amorphous Zr37Hf30La20Mg13 oxide was studied in ML-r2SCAN+rVV10 (remark: a learned potential made the glass), where its per-atom formation energy equals -3.65 eV per atom.
Within ML-r²SCAN, the AgAuW2(331) surface [Fm-3m, No. 225] is found to have a work function Φ of 4.62 eV.
Within ML-r2SCAN+rVV10, Be3Cd3Bi4P8 [Pna21, No. 33] is found to have a hole effective mass of 0.38 m_0.
Tl2SrPuS4 [P2/m] was studied in ML-r2SCAN+rVV10, where its electron effective mass equals 7.3 m_0.
Within ML-r2SCAN+rVV10, amorphous bismuth yttrium oxide (Y/(Bi+Y) = 0.38) (remark: a learned potential made the glass) is found to have a mass density ρm of 7.26 g/cm^3.
Within ML-HSE06, RhPdSb [P4/nmm, No. 129] is found to have an estimated bandgap of 0.00 eV.
a-InSnAlOx (In:Sn:Al = 70:19:11) was studied in ML-r2SCAN+rVV10 (remark: a learned potential made the glass), where its Young's modulus E equals 114 GPa.
Within ML-r²SCAN, the Ba2NiHfSnO3(001) surface [P4/nmm, No. 129] is found to have a specific surface energy of 0.50 J m⁻².
the CsBiCdTe3(112) surface [Cmcm, No. 63] was studied in ML-r2SCAN+rVV10, where its specific surface energy equals 0.33 J m⁻².
Within an ML model of the study of a defect (r2SCAN, against HSE06's band edges), S at an interstitial site in ordered Sc0.25Al0.75N [Cm, No. 8] (remark: further charges may be stable) is found to have an E_form (mid-gap Fermi level, growth conditions favoring the defect) of 4.88 eV.
Within ML-r²SCAN, crystalline BePtC2 on a ZrO2 substrate (remark: a learned potential made the glass; this method failed a lab check) is found to have an effective metal work function of 4.27 eV.
Within ML-r2SCAN with HSE06 band edges, a N-on-O antisite defect in Ag3NSeO3 [R3c, No. 161] (remark: further charges may be stable) is found to have a transition level ε(0/1-) measured from the VBM of 1.10 eV.
Within ML-r²SCAN, one silver and one cadmium atom with their lattice sites swapped in AgCd2GaSe4 [I-42m, No. 121] (charge: 0) is found to have a formation energy of a pair of neighbouring anti-site defects of 0.27 eV.
YGaO3 [Pnma, No. 62] was studied in ML-r2SCAN+rVV10, where its incompressibility equals 203 GPa.
the W4Mo4Cr(311) surface [Fmmm, No. 69] was studied in ML-r²SCAN, where its work function Φ equals 4.46 eV.
Within ML-r2SCAN with HSE06 band edges, an O self-interstitial in neodymium oxide [P21/c, No. 14] (at the allowed chemical potentials that minimize its formation energy) (remark: further charges may be stable) is found to have a defect formation energy E^f for a mid-gap Fermi level of 0.29 eV.